A fitted model's guesses for possibly hypothetical materials (not calculations).

chalcopyrite CuAlTe2, nitrogen-for-tellurium substitution, in the growth that favours it most by ML-r2SCAN+rVV10 with HSE06 band edges (remark: further charges may be stable) => defect formation energy at mid-gap 2.27 eV
P-3m1 Co2AlSi2(0001) on I4/mmm BaO2(110), fit 3 by ML-r2SCAN+rVV10 with HSE06 band edges (remark: this method failed a lab check) => n-type SBH 1.46 eV
LaYZnO4 [Pmmn, orthorhombic] by ML-HSE06 => predicted electronic band gap 3.73 eV
RaPtBi [F-43m], (311) surface by ML-r2SCAN+rVV10 => E_surf 0.54 J/m2
Li4CaSc5SbS12 [Fd-3m, cubic], (3 1 0) facet by ML-r2SCAN+rVV10 => E_surf 0.74 J/m2
Rb2SnF6 [P-3m1, trigonal] by ML-r2SCAN => predicted electronic band gap 6.56 eV
Pa2Pd2Sn [P4/mbm, tetragonal] by ML-r2SCAN => predicted electronic band gap 0.00 eV
Sm15Lu10Zn4Ir6 [Pm], (011) surface by ML-r2SCAN => vacuum work function 3.03 eV